Approximate values from a learned model for possibly hypothetical materials (not first-principles results):

SrSiN2 (Cmce), neutral Sr vacancy, Sr-rich / ML-r²SCAN / defect formation energy 6.15 eV
NiPd₄Sr₂Br₃ (P4̄m2), V(Ni) (q = 0), Ni-rich limit / ML-r²SCAN / defect formation energy -0.03 eV
SnSrO (P4/nmm), V(Sn) (q = 0), Sn-rich limit / ML-r2SCAN+U / defect formation energy 0.99 eV
La2ZnMnO6 (P21/c), neutral Mn vacancy, Mn-rich / ML-r²SCAN / defect formation energy 10.00 eV
Sr2ZnCoRh (R3m), neutral Sr vacancy, Sr-rich / ML-r²SCAN / defect formation energy 1.97 eV
W₂SiO₆ (P3̄m1), V(Si) (q = 0), Si-rich limit / ML-r²SCAN / defect formation energy 5.61 eV
BeB2ON2 (Cmc21), neutral O vacancy, O-rich / ML-PBE0 / defect formation energy 7.17 eV
LiIn2AsTe2 (I-4m2), neutral Te vacancy, Te-rich / ML-r2SCAN+rVV10 / defect formation energy 2.43 eV
AuRbCs₂Br₆ (I4/mmm), V(Rb) (q = 0), Rb-rich limit / ML-r2SCAN+rVV10 / defect formation energy 5.01 eV
ordered Sr₀.₅Ca₀.₅HfS₃ (C2/m), V(S) (q = 0), S-rich limit / ML-r²SCAN / defect formation energy 4.60 eV
Hf(CN2)2 (R-3), neutral C vacancy, C-rich / ML-r²SCAN / defect formation energy 2.84 eV
Cs2TiCr2TeO12 (C2/m), neutral O vacancy, O-rich / ML-HSE06 / defect formation energy 1.56 eV
Al₉Co₂Nb₈ (P6̄m2), V(Nb) (q = 0), Nb-rich limit / ML-r²SCAN / defect formation energy 2.25 eV
Sr₄Sb₂O (I4mm), V(Sr) (q = 0), Sr-rich limit / ML-r²SCAN / defect formation energy 3.70 eV
InPd₇Ge₂ (I4/mmm), V(Pd) (q = 0), Pd-rich limit / ML-r²SCAN / defect formation energy 1.11 eV
BiPd₅Mg₆ (Immm), V(Mg) (q = 0), Mg-rich limit / ML-r²SCAN / defect formation energy 1.32 eV
CuCoAs (P4/nmm), V(As) (q = 0), As-rich limit / ML-r²SCAN / defect formation energy 1.99 eV
SnGe₂S₃ (Pmn2₁), V(Sn) (q = 0), Sn-rich limit / ML-r2SCAN+rVV10 / defect formation energy 1.58 eV
ordered Ta₀.₇₅Nb₀.₂₅Fe₂ (P3m1), V(Fe) (q = 0), Fe-rich limit / ML-r²SCAN / defect formation energy 2.36 eV
GaSiTe3 (P-31m), neutral Te vacancy, Te-rich / ML-HSE06+D3 / defect formation energy 1.42 eV
Mo₂GdSbO₉ (C2/c), V(O) (q = 0), O-rich limit / ML-r²SCAN / defect formation energy 4.38 eV
Ac₃CeRb₃O₈ (R3̄m), V(Rb) (q = 0), Rb-rich limit / ML-r²SCAN / defect formation energy 3.47 eV
NbY₃Ba₃Si₂O₁₄ (P321), V(Y) (q = 0), Y-rich limit / ML-r²SCAN / defect formation energy 13.86 eV
Co₄(CO₃)Cl₆·Li₂O (P2₁/m), V(O) (q = 0), O-rich limit / ML-r2SCAN+rVV10 / defect formation energy 4.09 eV